Surrogate-model predictions

| formula | functional | remark | interfacial work of separation [J m⁻²] |
|---|---|---|---|
| ScF3 (100) on SiSe2 (110) | ML-predicted r2SCAN+rVV10 | - | 0.28 |
| IrO2 (101) on RuO2 (100) | ML-predicted r2SCAN+rVV10 | - | 3.18 |
| Tc (0001) on SmSF (001) | ML-predicted r2SCAN+rVV10 | this method failed a lab check: work of separation | 1.92 |
| Pd(111) on Mo-ended SrMoO3(001) (cubic perovskite structure) | ML-predicted r2SCAN+rVV10 | this method has passed no lab check, and failed one on pairs that react | 2.34 |
| HoMg (100) on Cu3Al (001) | ML-predicted r2SCAN+rVV10 | - | 2.83 |
| Al (111) on YPd3 (111) | ML-predicted r2SCAN+rVV10 | - | 3.38 |
| P6/mmm BaAg5(10-10) on P63/mmc NbSe2(0001) | ML-predicted r2SCAN+rVV10 | - | 1.6 |
| P-3m1 ZrS2(0001) on Fm-3m PbSe(100) | ML-predicted r2SCAN+rVV10 | - | 0.37 |
| CoSi (100) on CrSb (0001) | ML-predicted r2SCAN+rVV10 | - | 2.91 |
| Pt2Si (112) on NbP (101) | ML-predicted r2SCAN+rVV10 | - | 2.84 |
| Pt (001)/Mo-terminated Mo3Si (001) | ML-predicted r2SCAN+rVV10 | this method has passed no lab check, and failed one on pairs that react | 5.08 |
| Os (10-10) on K (110) | ML-predicted r2SCAN+rVV10 | - | 1.46 |